Learned estimates of DFT results for real and hypothetical materials

monoclinic Nb2 Sr1 Te4 [#15], calculated at 300 K; ML-r²SCAN; lattice thermal conductivity 2.25 W/(m K)
MgTiWO6 [Cm]; ML-r2SCAN+U; predicted gap slope with log volume -0.40 eV
hexagonal Au1 Tb1 Zn1 [#189]; ML-r²SCAN; density 11.3 g/cm³
CaRa2F8 [I422]; ML-r²SCAN; bulk over shear modulus 2.95
Ba5Al5P [P-6m2]; ML-r²SCAN; predicted band gap with spin-orbit coupling 0.02 eV
tetragonal ordered Mg$_{0.5}$Cd$_{0.5}$Se [#122], calculated at 300 K; ML-r2SCAN+rVV10; median free path (heat carriers) 131 nm
Co6Pd2SnS8 [P-4m2]; ML-r²SCAN; vibrational free energy (200 K) 27.1 meV/atom
tetragonal Ba1 In6 Si2 [#123]; ML-r²SCAN; Debye temperature 143 K